Estimates, from a fitted model

Each compound, then its ML-estimated melting point [kelvins]
CoN<sub>4</sub>: 615
EuAu10: 1312
NdTi2Ga4: 1542
Ga<sub>9</sub>Ho<sub>26</sub>Ru<sub>8</sub>: 1287
Nb<sub>2</sub>Pd<sub>3</sub>: 1832
Ca0.3Sr0.7F2: 1590
KSn2I5: 617
LiNSeZr: 1800